Estimates for ideal, clean interfaces

With surrogate r2SCAN+rVV10, we obtain for orthorhombic Pd₃Te₂(110) on a B2 TiRe(111) substrate a work of separation (WoS) of 3.99 J/m2.

Calculations on P-3m1 TiTe2(0001) on P63/mmc Zr(0001) with surrogate r2SCAN+rVV10 yield a work of separation (WoS) of 2.01 J/m2.

With surrogate r2SCAN+rVV10, we obtain for hexagonal Zr(0001) on a L10 NbIr(100) substrate a work of separation (WoS) of 5.53 J/m2.

With surrogate r2SCAN+rVV10, we obtain for cubic YMg(110) on a cubic TiW(110) [bcc (110)] substrate a work of separation (WoS) of 2.71 J/m2.

With surrogate r2SCAN+rVV10, we obtain for tetragonal W₅Si₃(101) on a L12 VIr₃(111) substrate a work of separation (WoS) of 5.1 J/m2.

Calculations on bcc Ta(110) on a hexagonal K₃P(0001) substrate with surrogate r2SCAN+rVV10 (remark: this method failed a lab check: work of separation) yield a work of separation (WoS) of 0.55 J/m2.

With surrogate r2SCAN+rVV10, we obtain for a NiAl(110) coating on rock salt-structured HfN(110) (remark: this method has passed no lab check, and failed one on pairs that react) an interfacial cleavage energy of 3.05 J/m2.

Calculations on trigonal SiTe₂(0001) on a monoclinic Hf₂Te(001) substrate with surrogate r2SCAN+rVV10 yield a work of separation (WoS) of 1.04 J/m2.

With surrogate r2SCAN+rVV10, we obtain for orthorhombic CoGe₂(110) on a hexagonal GaS(0001) substrate (remark: this method failed a lab check: work of separation) a work of separation (WoS) of 0.64 J/m2.

Calculations on hexagonal Nb₄AlC₃(0001) on a C15 NdPt₂(111) substrate with surrogate r2SCAN+rVV10 yield a work of separation (WoS) of 3.85 J/m2.

Calculations on cubic Ba₃SnO(111) on an orthorhombic FeAl₆(001) substrate with surrogate r2SCAN+rVV10 yield a work of separation (WoS) of 1.7 J/m2.

Calculations on PbFCl-type CaHBr(001) on a trigonal SnS₂(0001) substrate with surrogate r2SCAN+rVV10 yield a work of separation (WoS) of 0.2 J/m2.

With surrogate r2SCAN+rVV10, we obtain for fcc Au(111) on a tetragonal BaWO₄(101) substrate (remark: this method failed a lab check: work of separation) a work of separation (WoS) of 0.42 J/m2.

Calculations on tetragonal HfH₂(101) on a ferroelectric orthorhombic HfO₂(100) substrate with surrogate r2SCAN+rVV10 (remark: this method failed a lab check: work of separation) yield a work of separation (WoS) of 1.69 J/m2.

With surrogate r2SCAN+rVV10, we obtain for anti-ThCr2Si2-type Gd₂BiO₂(103) on a tetragonal AlGaAs₂(100) [zincblende (110)] substrate (remark: this method failed a lab check: work of separation) a work of separation (WoS) of 0.96 J/m2.

Calculations on tetragonal Pd₄S(110) on an orthorhombic Ta₃N₅(001) substrate with surrogate r2SCAN+rVV10 (remark: this method failed a lab check: work of separation) yield a work of separation (WoS) of 2.35 J/m2.

With surrogate r2SCAN+rVV10, we obtain for I4/mmm WSi2(101) on Pm-3n V3Ge(100) a work of separation (WoS) of 4.03 J/m2.

With surrogate r2SCAN+rVV10, we obtain for TaN(101̄1) [P6̄2m] on a cubic YMg(110) substrate a work of separation (WoS) of 3.07 J/m2.

Calculations on CsCl-type NdCd(110) on a trigonal Ta₂C(0001) substrate with surrogate r2SCAN+rVV10 yield a work of separation (WoS) of 3.1 J/m2.

Calculations on perovskite Ti₃AlC(111) on a trigonal Ag₂BaS₂(0001) substrate with surrogate r2SCAN+rVV10 (remark: this method failed a lab check: work of separation) yield a work of separation (WoS) of 1.96 J/m2.

With surrogate r2SCAN+rVV10, we obtain for cubic GaSb(110) on an orthorhombic CaTiO₃(001) substrate a work of separation (WoS) of 0.49 J/m2.

Calculations on cubic SrHg(110) on a rutile IrO₂(100) substrate with surrogate r2SCAN+rVV10 yield a work of separation (WoS) of 2.87 J/m2.

With surrogate r2SCAN+rVV10, we obtain for Mn5Si3-type Y₅Si₃(0001) on a hexagonal SrCuAs(112̄0) substrate (remark: this method failed a lab check: work of separation) a work of separation (WoS) of 1.81 J/m2.

With surrogate r2SCAN+rVV10, we obtain for I4/mmm Ba2SnO4(001) on Pnnm CaCl2(100) a work of separation (WoS) of 0.23 J/m2.